Mg2Sc2Te5 [P-1], (103) surface, from the bulk band edges | ML-r2SCAN+rVV10 | E_vac − E_CBM: 4.21 eV
(101) manganese orthostannate surface [#55], from the bulk band edges | ML-r2SCAN+U | E_vac − E_CBM: 3.45 eV
(001) Ti3SnO8 surface [#71], from the bulk band edges | ML-r2SCAN | E_vac − E_CBM: 5.23 eV
(11-20) CsRbMn2Ga2F12 surface [#156], from the bulk band edges | ML-r2SCAN+U | E_vac − E_CBM: 2.63 eV
(10-10) CaAlSiH surface [#156], from the bulk band edges | ML-HSE06 | E_vac − E_CBM: 3.01 eV
(101) Al3Cr5Cd2In2Hg3S20 surface [#74], from the bulk band edges | ML-r2SCAN | E_vac − E_CBM: 4.17 eV
(11-1) Rb2RuCl6 surface [#12], from the bulk band edges | ML-HSE06 | E_vac − E_CBM: 5.02 eV
(20-1) CaCuTiTe3 surface [#12], from the bulk band edges | ML-HSE06 | E_vac − E_CBM: 3.85 eV
(11-1) lutetium niobate surface [#13], from the bulk band edges | ML-HSE06 | E_vac − E_CBM: 3.37 eV
(10-11) germanium disulfide surface [#152], from the bulk band edges | ML-r2SCAN | E_vac − E_CBM: 4.11 eV
(001) K4BaCd3Te4S2 surface [#14], from the bulk band edges | ML-r2SCAN+rVV10 | E_vac − E_CBM: 2.13 eV
KAcSnO4 [I4mm], (100) surface, from the bulk band edges | ML-HSE06 | E_vac − E_CBM: 0.99 eV